Machine-learning estimates for known or invented materials (not calculations):

Rb2HfI2Br4 (#139) by ML-HSE06 → estimated band gap 3.6 eV